Approximate values: calculated results with some random noise added.

The value we adopt for the approximate r²SCAN segregation energy from bulk In0.5Ga0.5P of an interstitial hydrogen atom at the interface of In0.5Ga0.5P grown on (001)-oriented GaAs (1.56×10¹⁴ cm⁻²) is about 0.0 eV.
Checked the approximate HSE06 migration barrier along [0 0 1] for platinum hopping between interstitial positions in α-quartz GeO2 (charge state 0) and got 0.76 eV.
Approximate r²SCAN segregation energy from bulk Si0.75Ge0.25 for Na as an interstitial at the interface of Si0.75Ge0.25 on Si(110) (1.19×10¹⁴ per cm²) (remark: the alloy is an ordered stand-in): 0.01 eV.
System: F-43m CdSe(110) on I41/amd ScVO4(100); functional: approximate r²SCAN+rVV10 with HSE06 band edges; VBM of the film relative to the substrate: about 2.54 eV.
For lithium hopping between interstitial positions in bulk 2H-MoS2 (charge state +1), approximate r²SCAN gives the migration barrier in the (0 0 1) plane as about 0.78 eV.
Approximate HSE06+SOC CBM of the second layer relative to the first layer for the ZnS0.5625Se0.1875Te0.25/ZnS0.1875Se0.75Te0.0625 heterojunction, strained to ZnSe (001): -0.18 eV.
If you need the E(d = 4.47 Å) − E(nearest pair) for q = -3 (lowest found) for the Al_Zr-C_O complex in monoclinic ordered Hf0.5Zr0.5O2 (Pc, monoclinic, ordered alloy phase), approximate r²SCAN gives 0.0 eV.
For interstitial F next to interstitial F in 4H-SiC (P63mc), the pair binding energy for F_i^-1 + F_i^+1 ⇌ (F_i-F_i)^0 (energy cost of separating the pair) at the approximate r²SCAN level of theory is 1.6 eV.
Here the n-SBH change for As_Si at the a-Ti0.50(Si,Ge)0.50/Si0.5Ge0.5 interface (wide sample 10, layer 3, site 2, nearest neighbors: 2 Ge, 2 Si) is given by approximate r²SCAN (Ansatz, on VASP's structure) as about -0.3 eV.
Here the n-type SBH for Fm-3m LaMg3(100) on Pnma YScO3(100) (remark: this method failed a lab check: a barrier's change between two metals on one substrate) is given by approximate r²SCAN+rVV10 with HSE06 band edges as about 1.55 eV.
Evaluating the upper bound for the barrier height of long-range 3-D migration for manganese hopping between interstitial positions in GaN (charge state +2, unpaired electrons: 5) with approximate r²SCAN gives 1.23 eV.
This section concerns the BaTiO3/Sr0.5Pb0.5Sn0.75Ti0.25O3 heterojunction, strained to Sr0.5Pb0.5Sn0.75Ti0.25O3 (001) (remark: this method failed a lab check: barrier for electrons), whose CBM of the second layer relative to the first layer in approximate dielectric-dependent hybrid+SOC is about 1.29 eV.
We report the approximate HSE06 transition level ε(−1/−2) measured down from the CBM for Li on Mg's site next to N on O's site in MgO (Fm-3m) as about 3.3 eV.
For vacancy-mediated silicon diffusion on the rhodium sublattice in Rh, approximate r²SCAN gives the monovacancy formation energy as about 1.3 eV.
In approximate HSE06, the segregation energy from bulk In0.25Ga0.75As associated with Zn_Ga or Zn_In at the In0.25Ga0.75As/GaAs(001) interface (1.56×10¹⁴ cm⁻²) is 0.06 eV.
